ML estimates for real and hypothetical materials (not simulated directly)

When LaScPd$_{4}$Ge$_{2}$ (P-6m2) is calculated with ML-DFT (r2SCAN) (remark: probably metallic, and in good metals electrons carry most of the heat), the minimum lattice thermal conductivity is 0.703 W/(m·K).
When Ta$_{2}$Ga$_{2}$Ge (P2$_{1}$2$_{1}$2) is calculated with ML-DFT (r2SCAN) (remark: probably metallic, and in good metals electrons carry most of the heat), the minimum lattice thermal conductivity is 0.95 W/(m·K).
We ran ML-DFT (r2SCAN) on NbBaF7 (P21/m) and found that its minimum lattice thermal conductivity is 0.791 W/(m·K).
When Cd$_{9}$Ni$_{5}$Rh$_{15}$ (Immm) is calculated with ML-DFT (r2SCAN) (remark: probably metallic, and in good metals electrons carry most of the heat), the minimum lattice thermal conductivity is 0.88 W/(m·K).
When Mg$_{3}$PdAu$_{4}$ (P4/mmm) is calculated with ML-DFT (r2SCAN) (remark: probably metallic, and in good metals electrons carry most of the heat), the minimum lattice thermal conductivity is 0.574 W/(m·K).
When YVB$_{2}$ (Pnma) is calculated with ML-DFT (r2SCAN) (remark: probably metallic, and in good metals electrons carry most of the heat), the minimum lattice thermal conductivity is 1.73 W/(m·K).
When GdFe$_{2}$Sn (P6$_{3}$/mmc) is calculated with ML-DFT (r2SCAN) (remark: probably metallic, and in good metals electrons carry most of the heat), the minimum lattice thermal conductivity is 0.674 W/(m·K).
We ran ML-DFT (r2SCAN) on V$_{2}$PtRhS$_{6}$ (C2/m) (remark: probably metallic, and in good metals electrons carry most of the heat) and found that its minimum lattice thermal conductivity is 0.87 W/(m·K).
We ran ML-DFT (r2SCAN) on Ta$_{2}$Pt$_{3}$Ge (P6$_{3}$/mmc) (remark: probably metallic, and in good metals electrons carry most of the heat) and found that its minimum lattice thermal conductivity is 0.807 W/(m·K).
When K$_{6}$Ti$_{2}$Sn$_{3}$Te$_{15}$S$_{6}$ (Pcca) is calculated with ML-r²SCAN+rVV10, the minimum lattice thermal conductivity is 0.330 W/(m·K).
When Ir3Ge2 (P4/mbm) is calculated with ML-DFT (r2SCAN) (remark: probably metallic, and in good metals electrons carry most of the heat), the minimum lattice thermal conductivity is 0.85 W/(m·K).
When Ca$_{4}$RhIr (C2/c) is calculated with ML-DFT (r2SCAN) (remark: probably metallic, and in good metals electrons carry most of the heat), the minimum lattice thermal conductivity is 0.473 W/(m·K).
When LaZrTaIr$_{2}$ (I-4m2) is calculated with ML-DFT (r2SCAN) (remark: probably metallic, and in good metals electrons carry most of the heat), the minimum lattice thermal conductivity is 0.573 W/(m·K).
We ran ML-DFT (r2SCAN) on Zn$_{5}$Al$_{4}$ (I4/mmm) (remark: probably metallic, and in good metals electrons carry most of the heat) and found that its minimum lattice thermal conductivity is 0.87 W/(m·K).
We ran ML-DFT (r2SCAN) on Na$_{2}$IrAl$_{7}$ (P-4m2) (remark: probably metallic, and in good metals electrons carry most of the heat) and found that its minimum lattice thermal conductivity is 0.90 W/(m·K).
We ran ML-DFT (r2SCAN) on ZrTi$_{2}$Pt (Cmcm) (remark: probably metallic, and in good metals electrons carry most of the heat) and found that its minimum lattice thermal conductivity is 0.814 W/(m·K).